Estimated by a model fitted to DFT

[ML-estimated HSE06] HfZrO4 (Pc), Al atom occupying a Zr site paired with interstitial F, an ordered alloy: equilibrium binding energy at the host's own trapped hole's level = 0.97 eV
[ML-predicted HSE06] 2H-WSe2 (P63/mmc), one Re atom in place of a host W atom directly beside an extra Cu atom between lattice sites (remark: shallow levels aren't counted): transition level above valence band (+2/+1) = 0.62 eV
[surrogate r2SCAN] CdTe (F-43m), +2 state of Ca interstitial, zinc-blende: migration barrier = 0.94 eV
[ML-predicted HSE06] 4H-SiC, interstitial C atom next to one F atom in place of a host C atom: binding energy of the pair in charge state -1 = 4.81 eV
[estimated HSE06] beta-Ga2O3, one Si atom in place of a host Ga atom and one C atom in place of a host Ga atom on neighbouring sites: complex binding energy for total charge +2 = 0.09 eV
[ML-HSE06] cubic GaAs, Si_As substitutional defect and interstitial Na side by side: binding energy (positive if they attract) (Fermi level at the conduction band's bottom) = 0.38 eV
[estimated r2SCAN] ZnS, Zr atom at an interstitial site in charge state +1, zinc-blende: energy barrier for diffusion (excluding formation) = 1.26 eV
[estimated HSE06] monoclinic ZrO2, nearest-neighbour pair of B on the Zr sublattice and In substituting for Zr: complex binding energy with E_F at mid-gap = 0.12 eV